Rough figures, taken from calculations and perturbed at random.

Checked the approximate DFT (r2SCAN) unrelaxed interfacial separation energy per unit area for Ir3Mo in contact with amorphous HfSiO4 (remark: a learned potential made the glass) and got about 0.9 J/m^2.
For a system consisting of the Al-doped a-Ti0.50Si0.50/Si contact (sample 11, dopant on Si site 1 in plane 3, with 4 Si neighbors), the approximate HSE06 (VASP, unrelaxed, k points: 2) impurity segregation energy from the bulk is -0.9 eV.
If you need the valence band offset of YIn0.25Lu0.75O3 with respect to SrTiO3 for the YIn0.25Lu0.75O3–SrTiO3 heterointerface, coherently strained to (001)-oriented KTaO3, approximate dielectric-dependent hybrid + spin-orbit coupling gives -0.1 eV.
Approximate hybrid DFT (HSE06) predicts the ε(3+/2+) − Ev for the N_O-Mg_Hf complex in HfZrO4 (Pc, alloy in an ordered configuration) to be about 1.35 eV.
For reference, the approximate DFT (r2SCAN) energy of vacancy formation for vacancy-assisted diffusion of substitutional Pt on Nb sites in Nb (Im-3m, bcc) is 2.62 eV.
For the interface between Mo2B and diamond(001) (remark: this method failed its lab check), the approximate r2SCAN with HSE06 band edges n-type Schottky barrier is 3.88 eV.
System: Pb substituting for Si at the interface between GaP and the Si(001) substrate (1.69·10¹⁴ at./cm²); functional: approximate DFT (r2SCAN); site energy when replacing a host atom in the second silicon atomic layer, with the main interface site taken as zero: about 0.10 eV.
In the case of In substituting for Si in atomic layer 2 of the interface between amorphous Ti0.50Si0.50 and Si (site 2, coordinated by 2 Ti and 4 Si, sample 9), the impurity segregation energy from the bulk from approximate r2SCAN (VASP, relaxed, spin orbit: False) is -1.35 eV.
The approximate r2SCAN+rVV10 with HSE06 band edges value of the conduction band offset of GaGeTe with respect to BiI3 for GaGeTe/BiI3 bilayer is 0.64 eV.
For the Eb (neutral pair from neutral constituents, isolated defects minus complex) of Ge on Si's site next to Sn on Si's site in α-quartz SiO2 (P3221), approximate hybrid DFT (HSE06) yields -0.06 eV.
At the approximate DFT (r2SCAN) level, the energy of segregation to the interface from within GaN for Sc_Ga or Sc_In at the In0.25Ga0.75N/GaN(0001) interface (2.85·10¹⁴ at./cm²) (remark: a nearly equal site gives another shift) is -0.10 eV.
The approximate HSE06 + spin-orbit coupling number for the valence band offset of In0.375Al0.625As with respect to In0.8125Al0.1875As of the In0.375Al0.625As–In0.8125Al0.1875As heterointerface, coherently strained to (001)-oriented InP is about -0.18 eV.
Approximate DFT (r2SCAN) puts the energy with respect to the main interfacial site when replacing gallium in the first atomic layer of Al0.5Ga0.5As for Si_Al or Si_Ga at the Al0.5Ga0.5As/GaAs(001) interface (1.56·10¹⁴ at./cm²) at about 0.01 eV.
Method: approximate r2SCAN+rVV10; property: interface separation energy; structure: P63/mmc WS2(0001) on I-42d AgGaTe2(103); value: about 0.22 J/m^2.
The highest transition-state energy among solute hops for vacancy-assisted diffusion of substitutional B on Sc sites in Sc2O3 (Ia-3, bixbyite, q = -3), according to approximate DFT (r2SCAN), is about 1.8 eV.
The approximate r2SCAN with HSE06 band edges result for the p-type Schottky barrier of IrGe on ZnS(110) (remark: this method failed a lab check: a barrier's change between two contacts on one III–V crystal; this method failed a lab check: a barrier's change between two nitrides or other such compounds on Si or Ge) is 1.21 eV.
In the approximate r2SCAN+rVV10 with HSE06 band edges description of Mo0.5W0.5Se2/PtSe2 bilayer, the conduction band offset of Mo0.5W0.5Se2 with respect to PtSe2 is about 0.85 eV.
For Y3Co in contact with amorphous SiO2 (remark: a learned potential made the glass; doubtful), the p-type Schottky barrier expected from approximate r2SCAN with HSE06 band edges is about 6.15 eV.
